Output of a DFT surrogate for real and hypothetical materials

ordered In₀.₂₅Al₀.₇₅Sb in Cm, monoclinic, Al–In exchange defect, charge: 0 by ML-r2SCAN -> formation energy of a close antisite pair -0.14 eV
antifluorite-structured sodium oxide (110)–CuAu(101) interface by ML-r2SCAN+rVV10 (remark: this method failed a lab check) -> work of separation 1.07 J/m²
LiScHf₄Zr₁₅O₃₉ in P1, triclinic, Hf–Zr exchange defect, charge: 0 by ML-r2SCAN -> formation energy of a close antisite pair -0.54 eV
junction between Zn₀.₅₆₂₅Cd₀.₄₃₇₅S₀.₁₂₅Se₀.₈₇₅ and indium phosphide, pseudomorphic on InP(001) by ML-HSE06 + SOC (remark: this method failed a lab check) -> Ec(InP) - Ec(Zn₀.₅₆₂₅Cd₀.₄₃₇₅S₀.₁₂₅Se₀.₈₇₅) -0.02 eV